Machine-learning estimates, not calculations

Formula; Theory; Remark; Work of separation [J/m²]
Sr(111) on BaWO4(101) (scheelite structure); ML-predicted r²SCAN+rVV10; this method failed a lab check: a work of adhesion's change between two substrates; 0.7
Ru5Si3(010) (Pbam) deposited on Ti2InN(0001) (P6_3/mmc); ML-predicted r²SCAN+rVV10; -; 5.2
R-3m Bi4Se3(0001) on P63mc CdS(0001)A; ML-predicted r²SCAN+rVV10; this method failed a lab check: work of separation; 0.4
Cmcm VB(001) on Cmcm Y3Ge4(001); ML-predicted r²SCAN+rVV10; -; 2.8
TaN(10-10) (P-6m2) deposited on VP(10-10) (P6_3/mmc); ML-predicted r²SCAN+rVV10; -; 1.4
Fm-3m Na2Te(110) on I-42d ZnSnSb2(110); ML-predicted r²SCAN+rVV10; -; 0.5
I-43d Cu15Si4(110) on F-43m BAs(110); ML-predicted r²SCAN+rVV10; this method failed a lab check: work of separation; 2.1
Ni3S2(01-12) (R32) deposited on PbTiO3(210) (P4mm); ML-predicted r²SCAN+rVV10; this method failed a lab check: work of separation; 0.9
Pt6Si5(001) (P2_1/m) deposited on RbAlF4(100) (P4/mbm); ML-predicted r²SCAN+rVV10; this method failed a lab check: work of separation; 0.4
YIr2(111) (Fd-3m) deposited on HfPdSn(100) (F-43m); ML-predicted r²SCAN+rVV10; this method failed a lab check: work of separation; 3.4
Ti3Al(10-10) (P6_3/mmc) deposited on TaC(100) (Fm-3m); ML-predicted r²SCAN+rVV10; -; 3.3
La2O3(0001) (P-3m1) deposited on RbDyS2(0001) (R-3m); ML-predicted r²SCAN+rVV10; -; 0.2